| crystal | space group | case | functional | remark | result |
|---|---|---|---|---|---|
| C10H6BrNO2 | P-1, #2 | - | ML-r2SCAN+rVV10 | - | hole mass 6 m_e |
| Ta2WGa2 | P4/mbm, #127 | - | ML-r2SCAN meta-GGA | - | estimated band gap 0.0 eV |
| Mg3Ga2P4 | C2/c | (110) surface, from the bulk band edges | ML-r2SCAN+rVV10 | - | ionization energy 4.5 eV |
| C5H10N7NaO2 | P-1, #2 | - | ML-r2SCAN meta-GGA | - | mean linear thermal expansion at 300 K 26 ppm/K |
| Pd5Sn3 (001) surface | P4/ncc, #130 | - | ML-GGA-PBEsol | - | work function 4.5 eV |
| ordered GaSb0.5P0.5 | I-42d, #122 | - | ML-HSE06 hybrid DFT | - | electronic permittivity 11 |
| ScMg2Se3 | C2/m | - | ML-r2SCAN meta-GGA | - | shear modulus 43 GPa |
| LaCuSb2O5 | Pc, #7 | - | ML-r2SCAN meta-GGA | - | electronic permittivity 5.6 |
| V (110)/single-layer MoSSe (Se side down) | - | - | ML-r2SCAN+rVV10 | - | unrelaxed work of separation 1.8 J/m² |
| a-Al0.65Zr0.18P0.11Sr0.06O1.67 | - | - | ML-r2SCAN with HSE06's shift | a learned potential made the glass; this method failed a lab check | estimated Tauc gap 5.7 eV |
| Zr3In5 | Cmcm | - | ML-r2SCAN meta-GGA | - | estimated band gap 0.0 eV |
| amorphous Ta74C26 oxide | - | - | ML-r2SCAN+rVV10 | a learned potential made the glass | Young's modulus 80 GPa |
| Mg7Ga2Fe7 | P21/m | - | ML-r2SCAN meta-GGA | - | plasma frequency 3.0 eV |
| Cu(001) on CaMoO4(001) (scheelite structure) | - | - | ML-r2SCAN+rVV10 | this method failed a lab check | work of separation 0.7 J/m² |
| SrCd2Ge2 | I4/mmm, #139 | - | ML-r2SCAN meta-GGA | - | plasma energy in r2SCAN 3.9 eV |
| Bi2CoSnO6 | C2/c, #15 | - | ML-HSE06 hybrid DFT | - | electronic permittivity 5.3 |
| Hf2Sc2AsN | Cmmm | - | ML-r2SCAN meta-GGA | - | phonon-limited resistivity at 300 K 42 μΩ cm |
| TlGaO3 (01-12) surface | R-3c, #167 | - | ML-r2SCAN+U+rVV10 | - | ionization energy 6.8 eV |
| a-La0.64Bi0.36O1.5 | - | - | ML-r2SCAN+rVV10 | a learned potential made the glass | Young's modulus 57 GPa |
| monoclinic Ga2O3 (100) covered by BeS (111)A | - | - | ML-r2SCAN+rVV10 with HSE06 band edges | - | valence offset (film less substrate) 2.4 eV |
| Al2Hf2O7 gate dielectric on single-layer MoSe2 | - | - | ML-r2SCAN with hybrid band edges | a learned potential made the glass; this method failed a lab check | electron barrier 1.9 eV |
| CrFeCo6 | P-6m2, #187 | - | ML-r2SCAN meta-GGA | - | phonon-limited resistivity at 300 K 20 μΩ cm |
| cadmium cyanamide | R-3m, #166 | Cd-site Li (Li_Cd) | ML-r2SCAN with HSE06 band edges | further charges may be stable | transition level above valence band (0/-1) 0.3 eV |
| Y3PuO7 | C222_1, #20 | - | ML-r2SCAN meta-GGA | - | hole mass 5 m_e |
| Ca2HgTe | R-3c | (01-12) surface | ML-r2SCAN meta-GGA | - | work function 3.0 eV |
| Nd2Tb4O9 | C2/m | - | ML-HSE06, on the structure from r2SCAN+U | - | electronic permittivity 3.8 |
| Lu0.8Zr0.2O1.16N0.29 gate dielectric on 4H-SiC | - | - | ML-r2SCAN with hybrid band edges | a learned potential made the glass; this method failed a lab check | electron barrier 0.0 eV |
| beryllium telluride | P6_3mc, #186 | Be-on-Te antisite defect (Be_Te) | ML-r2SCAN+rVV10 with HSE06 band edges | further charges may be stable | transition level above valence band (+1/0) 1.0 eV |
| Ni2BiPd5Pt3 | P-3, #147 | - | ML-r2SCAN meta-GGA | - | plasma frequency 3.5 eV |
| BaCrHfO6 | P2_1/m, #11 | - | ML-r2SCAN meta-GGA | - | electronic permittivity 4.0 |
| Ni8Ir2Ga | C2/m | neutral Ni vacancy, Ni-rich | ML-r2SCAN meta-GGA | - | formation energy 1.1 eV |
| La3Co2Hg7 | Cmmm | - | ML-r2SCAN meta-GGA | - | estimated band gap 0.0 eV |